Predictions of a model fitted to DFT for known or invented materials (not first-principles results):

Q: What does ML-r2SCAN give for monoclinic CaLa₂Ni₈ (space group C2/m, no. 12)?
A: The visible light transmittance of a 10 nm film is 23.2 %.

Task: estimate the ML-r2SCAN result for orthorhombic GdIn₂ (space group Cmcm, no. 63).
Answer: worst-axis resistivity scaling figure of merit ρ_0 × λ 28.5 ×10⁻¹⁶ Ω m²

Q: What does ML-r2SCAN give for ScNi2Al3 (space group P6/mmm)?
A: The imaginary dielectric function ε_2 (interband only) at 0.5 eV is 70.

Task: estimate the ML-r²SCAN + spin-orbit coupling result for Ca2TeO5 (space group C2/c).
Answer: r2SCAN E_g w/ SOC 3.28 eV

Q: What does ML-r2SCAN give for orthorhombic Pt₂Ta (space group Immm, no. 71)?
A: The vibrational Helmholtz free energy at 298 K is -43 meV atom⁻¹.

Task: estimate the ML-r²SCAN+rVV10 result for orthorhombic ordered Sn₀.₅Ge₀.₅TeS (space group Imm2, no. 44).
Answer: imaginary dielectric function ε_2 (interband only) at 5 eV 8.5

Q: What does ML-r2SCAN give for orthorhombic Mn₆N (space group Cmcm, no. 63)?
A: The maximum local magnetic moment is 3.76 Bohr magnetons.

Task: estimate the ML-r²SCAN shifted to the HSE06 gap + spin-orbit coupling result for BaIF (space group P4/nmm).
Answer: predicted absorption onset energy minus bandgap 0.540 eV